Approximate values: calculated results with some random noise added.

For a system consisting of V_Zn-mediated Ni_Zn diffusion in wurtzite ZnO (P6_3mc, q = -2, unpaired electrons: 2), the approximate HSE06 migration energy barrier E_m parallel to the (0 0 1) plane is 1.28 eV.
When V_As-mediated P_As diffusion in zinc-blende AlAs (F-43m, q = +1) (remark: The lowest form's or the saddle's largest moves, in the smaller cell and then in HSE06, add up to over 0.8 Å, so HSE06's value is less sure) is treated with approximate HSE06, the migration barrier for 3D diffusion is about 2.30 eV.
Approximate r2SCAN predicts the barrier to migration in the [0 1 0] direction for interstitial K (K_i) diffusion in monoclinic HfO2 (P2_1/c, q = +1) to be about 2.4 eV.
For Pd migration by the interstitial mechanism in Y2O3 (Ia-3, bixbyite, charge +2, unpaired electrons: 2) (remark: If the spin changes on the way, to 0 unpaired electrons, the barrier in r2SCAN could be as low as 1.27 eV; If the spin changes on the way, to 0 unpaired electrons, the barrier in HSE06 could be as low as 1.28 eV), the migration barrier for 3D diffusion expected from approximate r2SCAN is 1.71 eV.
Note on interstitial Ru (Ru_i) diffusion in zinc-blende CdTe (F-43m, q = 0, unpaired electrons: 2) (remark: The search reached its limit of time before it had tried every likely hop, so a lower path is likelier than usual): migration barrier for 3D diffusion with approximate r2SCAN is about 1.03 eV.
Approximate HSE06 puts the barrier to migration in the [0 0 1] direction for K migration by the interstitial mechanism in TiO2 (P42/mnm, rutile, charge +1) at 1.8 eV.
The predicted migration barrier for 3D diffusion for interstitial H (H_i) diffusion in bixbyite In2O3 (Ia-3, q = +1), using approximate HSE06, is 0.9 eV.
The approximate r2SCAN data give the migration barrier for 3D diffusion for interstitial Ru (Ru_i) diffusion in zinc-blende InP (F-43m, q = 0, unpaired electrons: 2) as 0.8 eV.
For interstitial Be (Be_i) diffusion in tetragonal SnO (P4/nmm, q = +2), the migration energy barrier E_m parallel to the (0 0 1) plane expected from approximate HSE06 is 0.90 eV.
The migration barrier for 3D diffusion that approximate r2SCAN assigns to interstitial Ni (Ni_i) diffusion in zinc-blende ZnTe (F-43m, q = 0) is 0.5 eV.
In the approximate HSE06 description of interstitial Al (Al_i) diffusion in tetragonal SnO (P4/nmm, q = +1) (remark: r2SCAN's barrier changed by +0.39 eV from the smaller supercell to the larger, so it may not be converged in the cell's size), the migration energy barrier E_m parallel to the (0 0 1) plane is about 1.77 eV.
Question: For interstitial K (K_i) diffusion in zinc-blende CdTe (F-43m, q = +1), what is the migration barrier for 3D diffusion in approximate HSE06? Answer: 1.32 eV.
According to approximate HSE06, the migration barrier for 3D diffusion for interstitial Al (Al_i) diffusion in zinc-blende ZnSe (F-43m, q = +1) equals 0.66 eV.
The entry for Ag migration by the interstitial mechanism in La2O3 (P-3m1, hexagonal, charge +1) records the approximate r2SCAN migration energy barrier E_m parallel to the (0 0 1) plane as 1.5 eV.
Checked the approximate r2SCAN barrier to migration in the [0 0 1] direction for interstitial Mg (Mg_i) diffusion in rutile GeO2 (P4_2/mnm, q = +2) and got about 0.33 eV.
According to approximate HSE06, the migration energy barrier E_m parallel to the (0 0 1) plane for V_O-mediated Cl_O diffusion in tetragonal SnO (P4/nmm, q = +1) equals 1.2 eV.
Our approximate HSE06 estimate of the barrier to migration in the [0 0 1] direction for V_N-mediated O_N diffusion in β-Si3N4 (P6_3/m, q = +2) (remark: At the highest saddle the closed shell isn't the lowest electronic state) is about 5.13 eV.
